{"formula": "Ba14CdZnO16", "sg": "P4/mmm", "xc": "ML-DFT (r2SCAN)", "static ε_r": 62.7}
{"formula": "Cu6GeWS8", "sg": "Fmm2", "xc": "ML-r²SCAN and r²SCAN+rVV10", "static ε_r": 9.3}